{"compound": "Sc2Cu7Ni6BRh", "space_group": "C2/m", "method": "ML-r2SCAN+rVV10", "estimated band gap [eV]": 0.00}
{"compound": "CrB2 (chromium diboride)", "space_group": "P6/mmm", "method": "ML-r2SCAN, quasi-harmonic to first order", "mean linear thermal expansion at 300 K by r2SCAN [10⁻⁶/K]": 6.5}
{"compound": "film of CsO (010) [Immm] on BiPO4 (10-10) [P3121]", "method": "ML-r2SCAN+rVV10", "remark": "this method failed a lab check", "work of separation [J/m²]": 0.78}
{"compound": "Sc3Si5/AlGaAs2 (001) interface", "method": "ML-r2SCAN meta-GGA", "interface energy [J/m²]": 0.18}